ML-DFT (r2SCAN) predicts that melt-quenched amorphous calcium-silicon-boron-hydrogen (9 at.% Ca, 15 at.% Si, 61 at.% B and 15 at.% H, density 2.345 g/cm³) (remark: a learned potential made the glass) has a static dielectric constant ε_0 of 16.
ML-r²SCAN+rVV10 with HSE06 band edges predicts that CuPd(110) on Si3N4(0001) (β-silicon nitride structure) has an n-SBH of 4.0 eV.
ML-r²SCAN+rVV10 with HSE06 band edges predicts that the indium arsenide (110)/indium oxyfluoride (011) interface has a valence band lineup (InAs measured from InOF) of 2.9 eV.
ML-r²SCAN+rVV10 with HSE06 band edges predicts that Cl_{O} in monoclinic WO(P2O7) (C2/m, No. 12) (remark: further charges may be stable) has a (+1/0) donor level above the valence band of 2.5 eV.
ML-r²SCAN+rVV10 gives GeB3As3Se2 (P21/m) an effective mass (holes) of 0.4 m₀.
ML-DFT (r2SCAN) gives the Be impurity in HCP Co at T = 800 K a free energy change per solute atom on segregation from the bulk to grain boundaries of -0.3 eV.
ML-r²SCAN+rVV10 gives triclinic Cs2HgSnSe2S2 (P1, No. 1) (remark: without LO-TO splitting) a highest phonon wavenumber at q = 0 (without LO–TO splitting) of 349 cm⁻¹.
ML-DFT (r2SCAN) predicts that melt-quenched amorphous Si26.4Ta7.4O55.6N10.6 (remark: a learned potential made the glass) has an estimated E_gap (incl. tail states) of 2.7 eV.